At the ML-HSE06 on a learned potential's paths level, V(O) migration in MgNiTi2O6 in R3, no. 146 (ion charge: -2, path: the easiest) shows a barrier height for migration of 0.98 eV. At the ML-r2SCAN on a learned potential's paths level, V(Cu) migration in CuGaS2 in P-4m2, no. 115 (ion charge: 1, path: the easiest) shows a barrier height for migration of 0.98 eV. According to ML-HSE06 on a learned potential's paths, V(Sr) migration in Sr2Bi2O5 in P1, no. 1 (ion charge: 2, path: the easiest) has a barrier height for migration of 1.02 eV. According to ML-r2SCAN+rVV10 on a learned potential's paths, interstitial Ac diffusion in AcSe in P63/mmc, no. 194 (path: the easiest) has a barrier height for migration of 0.84 eV. According to ML-r2SCAN on a learned potential's paths, interstitial Bi diffusion in La2BiTaO7 in C2221, no. 20 (ion charge: 3, path: the easiest) has a barrier height for migration of 0.65 eV. According to ML-r2SCAN+U on a learned potential's paths, O migration by the vacancy mechanism in Mn2V2O7 in Fd-3m (charge: -2, path: the easiest) has a barrier height for migration of 0.48 eV. According to ML-r2SCAN on a learned potential's paths, S migration by the vacancy mechanism in Pt4AsS3 in P-42m (path: the easiest) has a barrier height for migration of 2.00 eV. According to ML-r2SCAN on a learned potential's paths, v(Pd) migration in BaPdV2O7 in Pnma, no. 62 (ion charge: 2, path: the easiest) has a barrier height for migration of 1.56 eV. According to ML-r2SCAN on a learned potential's paths, V(Sr) migration in Sr6ThO8 in Fm-3m, no. 225 (ion charge: 2, path: the easiest) has a barrier height for migration of 1.17 eV. According to ML-r2SCAN+rVV10 on a learned potential's paths, Zn migration by the vacancy mechanism in Zn4TeSe3 in R3m (charge: 2, path: the easiest) has a barrier height for migration of 1.14 eV. According to ML-HSE06 on a learned potential's paths, Ge migration by the vacancy mechanism in GeSe in Pnma (charge: 2, path: the easiest) has a barrier height for migration of 0.89 eV. According to ML-r2SCAN on a learned potential's paths, interstitial Au diffusion in Sr4Au3Sn in Pmm2, no. 25 (path: the easiest) has a barrier height for migration of 0.40 eV. According to ML-HSE06 on a learned potential's paths, Li migration by the interstitial mechanism in Li4V3SbO12 in R3 (charge: 1, path: the easiest) has a barrier height for migration of 0.52 eV. At the ML-r2SCAN+U on a learned potential's paths level, interstitial Ba diffusion in Ba2YCoO5 in P21, no. 4 (ion charge: 2, path: the easiest) shows a barrier height for migration of 0.46 eV. According to ML-r2SCAN on a learned potential's paths, interstitial Ru diffusion in Nb2Ru5SbB2 in P4/mbm, no. 127 (path: the easiest) has a barrier height for migration of 0.48 eV. At the ML-r2SCAN+rVV10 on a learned potential's paths level, interstitial Sr diffusion in Fr2SrCaBi2 in R3, no. 146 (ion charge: 3, path: the easiest) shows a barrier height for migration of 0.61 eV. At the ML-r2SCAN on a learned potential's paths level, interstitial Sr diffusion in Sr2GaNbO6 in Fm-3m, no. 225 (ion charge: 2, path: the easiest) shows a barrier height for migration of 1.25 eV. According to ML-HSE06 on a learned potential's paths, V(O) migration in Ca3Sn2O7 in Cmcm, no. 63 (ion charge: -2, path: the easiest) has a barrier height for migration of 0.66 eV. At the ML-HSE06 on a learned potential's paths level, interstitial Sr diffusion in orthorhombic antiperovskite Sr3SiO (ion charge: 2, path: the easiest) shows a barrier height for migration of 0.16 eV. At the ML-HSE06 on a learned potential's paths level, interstitial Cu diffusion in Cu3NiO6 in C2, no. 5 (ion charge: 1, path: the easiest) shows a barrier height for migration of 0.53 eV. At the ML-r2SCAN on a learned potential's paths level, V(Al) migration in Al2AsP in P-4m2, no. 115 (ion charge: 3, path: the easiest) shows a barrier height for migration of 1.66 eV. According to ML-r2SCAN on a learned potential's paths, Ba migration by the vacancy mechanism in Ba2Sb3PO12 in P-31m (charge: 2, path: the easiest) has a barrier height for migration of 2.08 eV. At the ML-HSE06 on a learned potential's paths level, V(O) migration in Ba2SrLa12Sn3Te3O6 in P4/n, no. 85 (ion charge: -2, path: the easiest) shows a barrier height for migration of 2.22 eV. At the ML-r2SCAN on a learned potential's paths level, interstitial Ca diffusion in olivine-type Ca2GeO4 (ion charge: 2, path: the easiest) shows a barrier height for migration of 0.55 eV. According to ML-r2SCAN on a learned potential's paths, V(Co) migration in Mg6InCo16Ge in C2/c, no. 15 (path: the easiest) has a barrier height for migration of 1.08 eV. According to ML-HSE06 on a learned potential's paths, V(Sb) migration in Ag2Sb2S5 in P-1, no. 2 (ion charge: 1, path: the easiest) has a barrier height for migration of 0.94 eV. At the ML-r2SCAN on a learned potential's paths level, Sr migration by the interstitial mechanism in Sr3SnSeS3 in Cm (charge: 1, path: the easiest) shows a barrier height for migration of 0.85 eV. According to ML-r2SCAN+U on a learned potential's paths, interstitial Ac diffusion in Ac2MnO4 in I41/acd, no. 142 (ion charge: 2, path: the easiest) has a barrier height for migration of 1.32 eV. According to ML-r2SCAN on a learned potential's paths, V(C) migration in WC in I41/amd, no. 141 (path: the easiest) has a barrier height for migration of 3.17 eV. According to ML-HSE06 on a learned potential's paths, V(Ca) migration in CaSb2S4 in C2, no. 5 (ion charge: 2, path: the easiest) has a barrier height for migration of 0.99 eV. According to ML-HSE06 on a learned potential's paths, V(Ca) migration in Ca2UMoO8 in Pm, no. 6 (ion charge: 2, path: the easiest) has a barrier height for migration of 1.27 eV. At the ML-r2SCAN on a learned potential's paths level, interstitial Li diffusion in LiVS in Pnma, no. 62 (ion charge: 1, path: the easiest) shows a barrier height for migration of 0.27 eV.